Machine-learning estimates for possibly hypothetical materials (not simulated directly)

With ML-r²SCAN+rVV10, we obtain for monoclinic C₁₂H₁₂N₆O₂ (space group P2₁/c, no. 14) a distance to the next conduction band of 0.00 eV.
Calculations on monoclinic LaSeS (space group C2/m, no. 12) with ML-r2SCAN yield a distance to the next conduction band of 1.40 eV.
With ML-r2SCAN, we obtain for triclinic Al₄Si₁₃O₃₂ (space group P1, no. 1) a distance to the next conduction band of 1.04 eV.
With ML-r2SCAN, we obtain for rhombohedral Ba₂AcSbO₆ (space group R3̄, no. 148) a distance to the next conduction band of 0.84 eV.
Calculations on Na3Th(PO4)(P2O7) (space group P-1) with ML-r2SCAN yield a distance to the next conduction band of 0.05 eV.
Calculations on Na3Tl2Br9 (space group P-3m1) with ML-r²SCAN+rVV10 yield a distance to the next conduction band of 1.62 eV.
Calculations on tetragonal CaH₂ (calcium hydride) (space group P4₂/mnm, no. 136) with ML-r2SCAN yield a distance to the next conduction band of 0.36 eV.
With ML-r2SCAN, we obtain for trigonal KHTeOF₄ (space group P3₂21, no. 154) a distance to the next conduction band of 0.18 eV.
Calculations on orthorhombic LaY₃In₁₂Te₂₄ (space group Pmn2₁, no. 31) with ML-r2SCAN yield a distance to the next conduction band of 0.01 eV.
With ML-r²SCAN+rVV10, we obtain for tetragonal BaSrZrSe₄ (space group I4mm, no. 107) a distance to the next conduction band of 0.97 eV.
With ML-r2SCAN, we obtain for trigonal Rb₂Zr(AsO₄)₂ (space group P3̄, no. 147) a distance to the next conduction band of 0.28 eV.
Calculations on orthorhombic RbMgIF₂ (space group Cmcm, no. 63) with ML-r²SCAN+rVV10 yield a distance to the next conduction band of 1.23 eV.
Calculations on trigonal Tl₂Hf(PO₄)₂ (space group P3̄, no. 147) with ML-r2SCAN yield a distance to the next conduction band of 0.45 eV.
Calculations on triclinic Ca₅YWO₅NF₆ (space group P1, no. 1) with ML-r²SCAN+rVV10 yield a distance to the next conduction band of 0.26 eV.
Calculations on tetragonal RbAl₇O₂N₆ (space group I4̄m2, no. 119) with ML-r2SCAN yield a distance to the next conduction band of 0.83 eV.
With ML-r²SCAN+rVV10, we obtain for B6H11N7O4 (space group P-1) a distance to the next conduction band of 0.44 eV.
Calculations on Hg3TeSe4I (space group P63mc) with ML-r²SCAN+rVV10 yield a distance to the next conduction band of 0.10 eV.
Calculations on orthorhombic Mg₂VN₃ (space group Cmce, no. 64) with ML-r2SCAN yield a distance to the next conduction band of 0.15 eV.
Calculations on monoclinic Ge₁₆H₁₄I₂O (space group P2₁/m, no. 11) with ML-r²SCAN+rVV10 yield a distance to the next conduction band of 0.06 eV.
Calculations on trigonal Ca₂SeCl₂ (space group P3̄m1, no. 164) with ML-r²SCAN+rVV10 yield a distance to the next conduction band of 1.29 eV.
With ML-r²SCAN+rVV10, we obtain for hexagonal NaSiO(OH)₃ (space group P6₃, no. 173) a distance to the next conduction band of 2.18 eV.
Calculations on monoclinic Na₂ZnPH (space group P2₁/m, no. 11) with ML-r2SCAN yield a distance to the next conduction band of 0.13 eV.
With ML-r2SCAN, we obtain for triclinic DyGa₃O₆ (space group P1̄, no. 2) a distance to the next conduction band of 2.21 eV.
Calculations on orthorhombic CaSc₄O₇ (space group Pmn2₁, no. 31) with ML-r2SCAN yield a distance to the next conduction band of 0.21 eV.